- Sr3Cu2Ga9 (space group Immm), (001) surface: ML-r2SCAN work function 2.81 eV